Surrogate-model predictions

diamond-cubic Ge (space group Fd-3m), Mn_i–F_i complex
functional: ML-estimated DFT-HSE06
binding energy (positive if they attract) (F_i(-1) + Mn_i(+1) → F_i–Mn_i(0)): 0.76 eV